These calculated values have been blurred a little, so none is exact.

For C on N's site next to In on Ga's site in wurtzite GaN (P63mc), the (3+/0) transition level above the valence band expected from approximate r²SCAN is -0.80 eV.
For the boron–gallium complex (B_Ga–Ga_As) in zinc-blende GaAs (F-43m, #216) (remark: B_Ga–Ga_As can rearrange into a lower defect), the (0/-) acceptor level above the valence band at the approximate r²SCAN level of theory is about 0.55 eV.
Within the approximate r²SCAN approximation, the (0/2-) transition level above the valence band for the magnesium–zirconium complex (Mg_Hf–Zr_Hf) in polar orthorhombic HfO2 (Pca21, #29) takes the value 0.78 eV.
What does approximate HSE give for the (0/-) acceptor level above the valence band of C on O's site next to N on O's site in HfO2 (Pca21)? about 3.4 eV.
For a system consisting of B on Be's site next to a vacancy of O in wurtzite BeO (P63mc) (remark: B_Be–v_O can rearrange into a lower defect), the approximate r²SCAN (3+/+) transition level above the valence band is about 2.24 eV.
This section concerns the lanthanum–magnesium complex (La_Zr–Mg_Zr) in monoclinic ZrO2 (remark: the host may rearrange around La_Zr–Mg_Zr(-1)), whose (-/3-) transition level above the valence band in approximate r²SCAN is 1.00 eV.
We report the approximate r²SCAN (+/0) donor level above the valence band for the carbon–chlorine complex (C_Si–Cl_C) in 4H-SiC (P63mc, #186) (remark: C_Si–Cl_C can rearrange into a lower defect) as about 2.6 eV.
The predicted (+/-) transition level above the valence band for Ge on Ga's site next to a vacancy of O in β-Ga2O3 (C2/m) (remark: at or just beyond a band edge in HSE06), using approximate HSE, is 4.10 eV.
If you need the (7+/5+) transition level above the valence band for the carbon–fluorine complex (C_O–F_O) in bixbyite In2O3 (remark: C_O–F_O(+7) may not be converged; the host may rearrange around C_O–F_O(+5); C_O–F_O(+5) may not be converged), approximate PBE0 gives 1.32 eV.
